Properties predicted by machine learning (not calculations)

Rb₃NaV₂O₇ [C2/m, monoclinic] by ML-r²SCAN → high-frequency dielectric constant ε_∞ 2.82